Output of a DFT surrogate for real and hypothetical materials

## Ru impurity in Rh at T = 900 K
ML-DFT-r2SCAN results
free energy of grain boundary segregation: -0.1 eV

## Br impurity in Ti at T = 400 K
ML-DFT-r2SCAN results
free energy of grain boundary segregation: -0.6 eV

## Fe impurity in Ti at T = 400 K
ML-DFT-r2SCAN results
free energy of grain boundary segregation: -0.4 eV

## Rh impurity in Al at T = 800 K
ML-DFT-r2SCAN results
free energy of grain boundary segregation: -0.5 eV

## F impurity in Au at T = 650 K
ML-DFT-r2SCAN results
free energy of grain boundary segregation: -0.4 eV

## F impurity in Al at T = 450 K
ML-DFT-r2SCAN results
free energy of grain boundary segregation: -0.8 eV

## Sn impurity in Mo at T = 500 K
ML-DFT-r2SCAN results
free energy of grain boundary segregation: -0.9 eV

## Hf impurity in Cu at T = 450 K
ML-DFT-r2SCAN results
free energy of grain boundary segregation: -0.9 eV

## S impurity in Al at T = 400 K
ML-DFT-r2SCAN results
free energy of grain boundary segregation: -1.1 eV

## Tc impurity in Ag at T = 500 K
ML-DFT-r2SCAN results
free energy of grain boundary segregation: 0.0 eV

## La impurity in Co at T = 850 K
ML-DFT-r2SCAN results
free energy of grain boundary segregation: -2.0 eV

## Ga impurity in Cu at T = 850 K
ML-DFT-r2SCAN results
free energy of grain boundary segregation: -0.2 eV

## Y impurity in Au at T = 850 K
ML-DFT-r2SCAN results
free energy of grain boundary segregation: -0.4 eV

## Sn in Cu at 450 K
ML-DFT-r2SCAN results
free energy of grain boundary segregation: -0.6 eV

## S in Cu at 650 K
ML-DFT-r2SCAN results
free energy of grain boundary segregation: -1.0 eV

## Hf impurity in Cu at T = 650 K
ML-DFT-r2SCAN results
free energy of grain boundary segregation: -0.8 eV